Approximate values: calculated results with some random noise added.

The most negative segregation energy obtained with approximate DFT-r2SCAN for the Mo host with Co solute at T = 700 K is about -1.16 eV.
Within the approximate DFT-r2SCAN approximation, the most negative segregation energy for Mo in Au at 900 K takes the value 0.18 eV.
Here the most negative segregation energy for the Pd host with Pt solute at T = 500 K is given by approximate DFT-r2SCAN as -0.3 eV.
For the most negative segregation energy of the Au host with Pd solute at T = 750 K, approximate DFT-r2SCAN yields about 0.16 eV.
Based on approximate DFT-r2SCAN, the most negative segregation energy for the Pd host with Mg solute at T = 650 K is estimated at -0.31 eV.
In the case of the Au host with Li solute at T = 500 K, the most negative segregation energy from approximate DFT-r2SCAN is -0.26 eV.
Checked the approximate DFT-r2SCAN most negative segregation energy for the Au host with Ge solute at T = 650 K and got about -0.39 eV.
For the Pd host with Ir solute at T = 400 K, the most negative segregation energy at the approximate DFT-r2SCAN level of theory is -0.5 eV.
